A fitted model's guesses for materials that may not exist.

ML-r2SCAN+rVV10 run on Ce(111) on VB(101) (CrB structure) (remark: this method failed a lab check) finished: work of interfacial separation per unit area = 3.57 J m-2
ML-r2SCAN+rVV10 run on Au(001) on ZnWO4(010) (wolframite structure) (remark: this method failed a lab check) finished: work of interfacial separation per unit area = 0.62 J m-2
ML-r2SCAN+rVV10 run on CuAu (101)/NaF (110) (remark: this method failed a lab check) finished: work of interfacial separation per unit area = 0.55 J m-2
ML-r2SCAN+rVV10 run on W(110) on Sr-ended SrSnO3(010) (orthorhombic perovskite structure) (remark: this method failed a lab check) finished: work of interfacial separation per unit area = 1.22 J m-2
ML-r2SCAN+rVV10 run on TiN(001) on VN(110) (rock salt structure) (remark: this method failed a lab check) finished: work of interfacial separation per unit area = 2.51 J m-2
ML-r2SCAN+rVV10 run on CuAu (101)/ScB2 (10−11) (remark: this method failed a lab check) finished: work of interfacial separation per unit area = 2.78 J m-2
ML-r2SCAN+rVV10 run on Ir (001)/MoN (10−11) (remark: this method failed a lab check) finished: work of interfacial separation per unit area = 4.68 J m-2
ML-r2SCAN+rVV10 run on Cu (111)/rutile-type TiO2 (101) (remark: this method failed a lab check) finished: work of interfacial separation per unit area = 1.00 J m-2
ML-r2SCAN+rVV10 run on Co(0001) on HfSi(111) (FeB structure) (remark: this method failed a lab check) finished: work of interfacial separation per unit area = 3.73 J m-2
ML-r2SCAN+rVV10 run on Na(110) on Ta-ended Ta2N(10−11) (ε-Fe2N structure) (remark: this method failed a lab check) finished: work of interfacial separation per unit area = 1.56 J m-2
ML-r2SCAN+rVV10 run on Ni (111)/VN (001) (remark: this method failed a lab check) finished: work of interfacial separation per unit area = 2.58 J m-2
ML-r2SCAN+rVV10 run on Pt (111)/LaB6 (111) (remark: this method failed a lab check) finished: work of interfacial separation per unit area = 3.13 J m-2